Q: What does ML-r2SCAN meta-GGA give for Cu4Sc3Zr2Hf3 (No. 15)?
A: The interband ε2 (1.25 eV) is 33.6.

Q: What does ML-r2SCAN meta-GGA give for Re9VMn2Ge4C3 (No. 63)?
A: The interband ε2 (1.25 eV) is 32.8.

Q: What does ML-r2SCAN meta-GGA give for Ca2LaGe12Ir6 (No. 136)?
A: The interband ε2 (1.25 eV) is 15.9.

Task: estimate the ML-r2SCAN meta-GGA result for Mg2Sn3 (P63/mmc).
Answer: interband ε2 (1.25 eV) 41.4

Q: What does ML-r2SCAN meta-GGA give for Pd5Cu6La (No. 70)?
A: The interband ε2 (1.25 eV) is 30.0.

Task: estimate the ML-r2SCAN meta-GGA result for Rh2NiGe (No. 225).
Answer: interband ε2 (1.25 eV) 30.5

Task: estimate the ML-r2SCAN meta-GGA result for SnZn7Ba2 (No. 115).
Answer: interband ε2 (1.25 eV) 25.9

Task: estimate the ML-r2SCAN meta-GGA result for Rh2NbTiSr (No. 119).
Answer: interband ε2 (1.25 eV) 20.4